Surrogate-model predictions (not simulated directly):

Q: What does ML-r²SCAN+rVV10 give for amorphous SiBTiOx (Si:B:Ti = 63:25:12) (remark: a learned potential made the glass)?
A: The Young's modulus (Y) is 50.7 GPa.

Task: estimate the ML-r²SCAN+rVV10 result for amorphous Ge-Si-O-N (cation ratio Ge:Si = 59:41, N/(N+O) = 0.44) (remark: a learned potential made the glass).
Answer: Young's modulus (Y) 111 GPa